Within ML-r²SCAN, VIr3 on AlGaN2(0001) is found to have an interface energy of 2.0 J/m².

Within ML-r2SCAN+rVV10, amorphous Te63Bi23Nb14 oxide (remark: a learned potential made the glass) is found to have a formation energy of -1.5 eV/atom.

Within ML-r²SCAN, the (0001) surface of Sb4As3 in R-3m is found to have a surface energy of 0.2 J/m2.

Within ML-r2SCAN+rVV10, the CuBiGa$_2$Se$_6$ bilayer (space group No. 148) (remark: this method failed a lab check) is found to have a work of separation of 0.32 J/m².